To the reader: each result here is what a machine-learned model estimates the named functional would give, not a calculation or measurement. Some random noise has been added.

Entry for substitutional Sb placed at the ZrMo2 (relaxed from COD 1522745)-on-Si(001) interface (remark: an idealized interface): estimated r2SCAN dopant segregation energy (best interface site relative to the semiconductor interior, negative if the interface is preferred) = about -0.90 eV.
The estimated r2SCAN value of the segregation energy (negative when the best interface site is more stable than a site inside the semiconductor) for O at an interstitial site at the plane of contact between amorphous B0.9Hf0.1O1.55 and Si(001) (remark: an idealized interface; a learned potential made the glass) is -0.6 eV.
For the incremental interstitial binding energy of the Fe interstitial bound to a dopant-vacancy complex of composition Se4V in Si (Fd-3m) (remark: all defects neutral), estimated HSE06 yields 0.9 eV.
Our estimated HSE06 estimate of the interstitial trapping energy (energy before capture minus energy after, neutral charge states throughout) for the dopant-decorated vacancy Se3V in silicon after capturing an interstitial S atom is 2.0 eV.
We consider Ga substituting for Si at the Rh/Si(001) interface (remark: an idealized interface), for which the estimated r2SCAN segregation energy per atom (most stable interface position minus a position inside the semiconductor) is about -0.3 eV.
The estimated HSE06 result for the defect-pair binding energy of a single Nb interstitial with a single Ta atom replacing Ge as its nearest neighbour in SiGe (F-43m) (remark: all defects neutral) is 1.6 eV.
In this work, the pair binding energy (neutral charge states, negative if unbound) for Ga occupying one Mg site directly beside an interstitial Nb atom in MgO (Fm-3m) at the estimated HSE06 level is 2.8 eV.
Based on estimated HSE06, the trapping energy (energy released when the neutral cluster binds one more neutral interstitial) for a vacancy decorated with two Zn on adjacent substitutional sites in germanium after capturing the vanadium interstitial is estimated at 2.3 eV.
In the case of zircon-type ZrSiO4(101) covered first with 9.1e14 atoms/cm² of B and then with Sn(100) (remark: this method failed a lab check: a work of adhesion's change between two substrates), the work of separation from estimated r2SCAN+rVV10 is 0.6 J/m².
According to estimated r2SCAN+rVV10, the relaxed work of separation (impurity left on the energetically preferred surface) for a film of Ca(111) on N-ended Ta2N(11-21) (ε-Fe2N structure) with a sheet density of 2.0e14 B atoms per cm² at the interface (remark: this method has passed no lab check, and failed one on pairs that react) equals 2.4 J/m2.
The entry for the C_i defect at the plane of contact between Tl and Ge(111) (remark: an idealized interface) records the estimated r2SCAN interface segregation energy as -0.9 eV.
The predicted neutral-pair binding energy for Hf at an interstitial site and N on the O sublattice side by side in ZnO (P63mc), using estimated HSE06, is 3.50 eV.
In the case of the 1NN complex of substitutional Br on the O site with O at an interstitial site in α-quartz SiO2, the neutral-pair binding energy from estimated HSE06 is about 3.4 eV.
In the case of the 1NN complex of a single Al interstitial with an extra Sc atom between lattice sites in silicon, the complex binding energy (sum of the two neutral formation energies minus that of the neutral pair) from estimated HSE06 is 1.4 eV.
For the segregation energy per atom (most stable interface position minus a position inside the semiconductor) of the H_i defect at the interface between amorphous Ho2Si2O7 and Si(001) (remark: an idealized interface; a learned potential made the glass), estimated r2SCAN yields about -2.22 eV.
For reference, the estimated r2SCAN interface segregation energy (lowest-energy interface site minus semiconductor bulk site) for interstitial Ni at the buried interface of YCu5-covered Si(110) (remark: an idealized interface) is -1.75 eV.
With estimated r2SCAN, the bulk-to-interface segregation energy for the N_i defect at the buried interface of BeAu-covered Si(111) (remark: an idealized interface) is -1.27 eV.
Turning to a layer of NiAl(110) on a substrate of Ta2C(01-12) (anti-CdI2 structure) with an amount of N equivalent to 0.58 ML sandwiched between them (remark: not checked against measurements), the estimated r2SCAN relaxed work of adhesion amounts to 2.27 J/m².
